Surrogate-model predictions for known or invented materials (not simulated directly)

Calculations on Pr at the Pd position in monoclinic PdSeO<sub>3</sub> (P2<sub>1</sub>/m) with ML-r²SCAN+rVV10 with HSE06 band edges (remark: further charges may be stable; 4f levels left out) yield a (0/1+) CTL below the CBM of 1.1 eV.

Calculations on Li<sub>2</sub>CO<sub>3</sub> (C2/m) with ML-r²SCAN + SOC yield a CB spin-splitting coefficient α of 0.000 eV Å.

Calculations on ZrNbGa<sub>2</sub>Ge<sub>4</sub>Bi<sub>2</sub> (P2<sub>1</sub>/m) with ML-r²SCAN yield a D(E<sub>F</sub>) of 0.29 per eV per atom.

With ML-r²SCAN, we obtain for PdRh<sub>6</sub>Mo<sub>2</sub> (C2/m) a solar absorptance α<sub>s</sub> (opaque) of 26 %.